Task: estimate the ML-DFT (r2SCAN) result for CoRhGaAl (F-43m).
Answer: bulk resistivity at room temperature 7.0 μΩ·cm

Q: What does ML-DFT (r2SCAN) give for TmTi2Pd9 (P4/mmm)?
A: The ωp is 3.00 eV.